Values estimated by a neural network (not simulated directly)

Calculations on a-W0.67Zr0.2La0.13O1.33N0.85 with ML-r²SCAN+rVV10 (remark: a learned potential made the glass) yield a formation energy of -2.0 eV/atom.

Calculations on a-Sc11Se77Te12 with ML-r²SCAN+rVV10 (remark: a learned potential made the glass) yield a formation energy of -0.2 eV/atom.

With ML-r²SCAN+rVV10, we obtain for amorphous 30.7Ta2O5–36.6TiO2–32.7PbO (mol%) (remark: a learned potential made the glass) a formation energy of -2.8 eV/atom.

Calculations on amorphous Si43Ge29Se28 with ML-r²SCAN+rVV10 (remark: a learned potential made the glass) yield a formation energy of 0.0 eV/atom.

Calculations on amorphous Ge45Si9S46 with ML-r²SCAN+rVV10 (remark: a learned potential made the glass) yield a formation energy of -0.2 eV/atom.

With ML-r²SCAN+rVV10, we obtain for amorphous Sn41Ni25Al23Ga11 oxide (remark: a learned potential made the glass) a formation energy of -2.1 eV/atom.

Calculations on amorphous Ga42In42Co16 oxide with ML-r²SCAN+rVV10 (remark: a learned potential made the glass) yield a formation energy of -1.9 eV/atom.

With ML-r²SCAN+rVV10, we obtain for amorphous Ti56Co44 oxide (remark: a learned potential made the glass) a formation energy of -2.7 eV/atom.